ML estimates for known or invented materials.

Calculations on monoclinic Al8MgSc7Te16 in C2/m, monoclinic with ML-r²SCAN+rVV10 yield a net magnetization of 0.001 μ_B/atom.

Calculations on tetragonal Br4SeW in I4, tetragonal (at 300 K) with ML-r²SCAN+rVV10 yield a median group velocity of heat-carrying phonons of 1.39 km/s.

Calculations on AlF3(11-20) with a rhombohedral MoS2(0001) overlayer with ML-r²SCAN+rVV10 yield a shortest interfacial contact distance of 2.99 Å.

Calculations on monoclinic B2BaO8Si2 in P2_1/c, monoclinic with ML-r2SCAN yield a wavenumber of the most intense infrared band of 982 1/cm.